Values estimated by a neural network for materials that may not exist:

[ML-r2SCAN meta-GGA] Ag (elemental silver) (Fm-3m), single strontium impurity atom: heat of solution from its element = 0.23 eV
[ML-r2SCAN with hybrid band edges] amorphous Ta0.6Ti0.4O2.3 on InAs (remark: a learned potential made the glass; this method failed a lab check): electron barrier = 2.33 eV
[ML-r2SCAN+rVV10 with HSE06 band edges] tetragonal TmOI(001)/γ-Ca2GeO4(101) heterojunction (remark: 4f levels left out): valence offset (film less substrate) = -0.83 eV
[an ML model of a dielectric-dependent hybrid with spin–orbit coupling] Ba0.5Sr0.5TiO3/KTa0.25Nb0.75O3 on K0.5Na0.5NbO3(001) (remark: this method failed a lab check): electron barrier from the first layer into the second = -0.48 eV
[ML-HSE06 hybrid DFT] BiBO2Te (Cmc21), F on O's site (remark: further charges may be stable): transition level above valence band (0/-1) = 1.50 eV
[ML-r2SCAN+rVV10] Ta12Ga7Mo3N8 (Amm2): bulk modulus = 238 GPa
[ML-r2SCAN meta-GGA] Si(100) with a MoNi4 overlayer, with P segregation: interface energy = -0.52 J/m²
[ML-r2SCAN+rVV10] Sc2YS2(10-14) slab (R-3m): work function = 2.90 eV
[ML-r2SCAN+rVV10] a-C17Co83 (2.364 g/cm3) (remark: a learned potential made the glass): Young's modulus = 205 GPa
[ML-r2SCAN meta-GGA] BeGaF5 (C2/c): static dielectric constant = 5.38
[ML-r2SCAN meta-GGA] Zn3Ta/amorphous Al2O3 gate stack (remark: a learned potential made the glass): unrelaxed work of separation = 0.92 J/m²
[ML-r2SCAN meta-GGA] GaPt2Ca5(101) slab (I4/mcm): work function = 2.81 eV
[ML-HSE06+D3] CdZn4Ca2B4S13 (I4/m): predicted band gap = 3.49 eV
[ML-r2SCANh] CdCu4HgGe2S8 (Pmn21) (remark: without LO-TO splitting): highest zone-center phonon = 399 cm-1
[ML-r2SCAN+rVV10 with HSE06 band edges] delafossite PtCoO2(0001) on a B3 AlSb(110) substrate (remark: this method failed a lab check): electron barrier = 0.96 eV
[ML-r2SCAN meta-GGA] Bi2SiO5 (bismuth metasilicate) (Pnma), (100) slab: ionization potential = 5.97 eV
[ML-r2SCAN+U] WCu7Sr16O28(101) slab (P1): ionization potential = 3.55 eV
[ML-r2SCAN with HSE06 band edges] PbSn4BaO10 (P21), O_i center (remark: further charges may be stable): transition level above valence band (+1/0) = 0.84 eV
[ML-r2SCAN+rVV10] amorphous Ti79Bi14W7 oxide (remark: a learned potential made the glass): density = 5.07 g/cm³
[ML-r2SCAN+rVV10] Fm-3m NaBr(110) on F-43m SiC(110) (remark: this method failed a lab check): work of separation = 0.69 J/m²
[ML-HSE06 on a learned potential's paths] Si9Ge5 (P63mc), Si diffusion via vacancies, path: the easiest: migration barrier = 0.53 eV
[ML-TASK] CaZnBCN (P4/mbm): predicted band gap = 1.07 eV
[ML-r2SCAN+rVV10] Pt2Bi2Ta7Ba15 (I4/mmm): bulk modulus = 22.9 GPa
[ML-r2SCAN+rVV10] ScLaS3 (Pc): mean lattice thermal conductivity with one isotope of each element at 300 K by the Boltzmann equation in r2SCAN = 1.81 W/(m K)
[ML-DD-RSH-CAM] AgGaS2 (I-42d), Si on Ga's site (remark: further charges may be stable): transition level above valence band (+1/0) = 2.79 eV
[ML-r2SCAN+rVV10] Gd7Ag3S12 (C2/m): bulk modulus = 66 GPa
[ML-r2SCAN meta-GGA] Lu28ScAl7Pd3 (F-43m): predicted band gap = 0.00 eV
[ML-r2SCAN+rVV10] half-Heusler TaRuSb(110) covered by t-ZrO2(101) (remark: this method failed a lab check): work of separation = 1.84 J/m²
[ML-r2SCAN+rVV10 with HSE06 band edges] orthorhombic Ba3P4(010)/trigonal Pr2O3(01-11) heterojunction (remark: 4f levels left out): valence offset (film less substrate) = 2.66 eV
[ML-r2SCAN+rVV10] Be6BPO4N4 (Pnma): bulk modulus = 252 GPa
[ML-r2SCAN meta-GGA] amorphous SiO2/HfO2 with an oxide layer of 75% La and 25% Sr (remark: a learned potential made the glass; this method failed a lab check; the HfO2 is largely crystalline): threshold shift = -0.815 V
[ML-r2SCAN meta-GGA] Tl4Pd4K3(310) slab (I-43m): surface energy = 0.53 J/m2